Estimates from a network trained on simulations (not simulated directly).

[ML-r2SCAN] CsIr2B2(101) (P4/mmm): electron work function = 3.0 eV
[ML-r²SCAN with HSE06 band edges] KErO2 (R-3m), substitutional Mg impurity at the Er site, in the growth that favours it most (remark: further charges may be stable): energy of defect formation with the Fermi level at the gap centre = -0.2 eV